A fitted model's guesses for possibly hypothetical materials (not simulated directly).

According to ML-r2SCAN+rVV10, Ba18Se5Te18Zn5 [Pmm2] (remark: without LO-TO splitting) has a highest zone-center phonon frequency of 189 cm-1.

According to ML-r2SCAN+rVV10, amorphous Ge16Se73S11 (remark: a learned potential made the glass) has a Young's modulus of 12.1 GPa.

At the ML-HSE06 level, Ga6Po7 [P21/c] shows a mean electron effective mass of 0.219 m_e.

According to ML-r2SCAN+rVV10 with HSE06 band edges, a film of trigonal Ti6O(10-10) on tetragonal CaHI(001), lattice match 2 (remark: this method failed a lab check) has an electron barrier of 0.44 eV.

At the ML-r2SCAN with hybrid band edges level, amorphous Nb0.9Si0.1O2.45 on InGaSb2 (remark: a learned potential made the glass; this method failed a lab check) shows an electron barrier of 1.41 eV.

At the ML-HSE06 level, Bi2Cs4Zn [C2221] shows a predicted band gap of 1.04 eV.

At the ML-r2SCAN level, C4H6N2O [Fdd2] shows an electronic permittivity of 2.61.

According to ML-RPBE, the AgRh2Si2(01-11) surface [P-3m1] has an adsorption energy of H by RPBE of -0.02 eV.

At the ML-r2SCAN level, a neutral V_{Pt} center in CaPt2Si2 [P63/mmc] (Pt-rich growth conditions) shows a formation energy of 2.18 eV.

According to ML-r2SCAN+rVV10 with HSE06 band edges, a film of cubic LuMg(100) on α-GaF3(01-12) (remark: this method failed a lab check) has an electron barrier of 0.61 eV.

At the ML-r2SCAN level, B2IrTi2 [P4/mbm] shows a phonon-limited resistivity at 300 K of 26.3 μΩ cm.

According to ML-r2SCAN+rVV10, body-centered cubic Nb(100) on cubic LaRu2(111), lattice match 2 (remark: this method failed a lab check) has a work of separation of 3.44 J/m².